Estimates, from a fitted model

For each compound: ML-estimated formation enthalpy [eV/atom]; ML-estimated volume per atom [Å³ per atom]
Sc0.08Lu1.92O3 (Ia-3) = -3.90 14.01
CrH2O2 = -1.43 8.23
PdBaO2 = -1.88 17.29
AlLu2 = -0.38 24.4
TlAs4F13 = -2.17 16.37
LuBi2 = -0.56 28.7
Li2BaO2 = -2.39 13.86
Mo2TiH4O10 = -1.87 11.76
ScSbS4 = -0.99 22.6
Nd2Se2Te = -2.03 30.0
Be2TeO4 (Fd-3m, No. 227) = -2.23 11.72
BiB3S6 = -0.45 20.4
Y2Hf (Fd-3m, No. 227) = -0.04 29.2
Rb3Na2ReBr9 = -1.50 33.3
Gd4K2CO9 = -3.12 14.73
AgLuTmBrO3 = -2.83 16.42
CoZrGe (P-62m, No. 189) = -0.76 15.41
YRbF4 = -3.99 16.74
NdKRb2Cl6 = -2.42 34.1
Cr3Cs6TeO14 = -2.00 20.4
ZnK2 = 0.04 48.2
Au2Zr3 = -0.48 20.2
AgH2IO = -0.65 17.67
EuMnPtS4 = -1.16 20.6
CoYTe3 = -0.84 25.6
GaDy3 = -0.41 26.7
NbAl0.44Cu1.56 = -0.20 14.14
Fe2CO4 = -1.54 10.39
KInS2O8 = -1.83 13.82
KH2NO3 = -0.89 12.99
Nd7Se6Br9 = -2.22 29.3
InAgF4 = -2.20 13.97